Output of a DFT surrogate for real and hypothetical materials (not first-principles results):

ML-r²SCAN run on a-Si–Ti–O–N (31 at.% Si, 3.1 at.% Ti, 61.3 at.% O and 4.6 at.% N) (remark: a learned potential made the glass) finished: estimated electronic gap counting tail states = 2.83 eV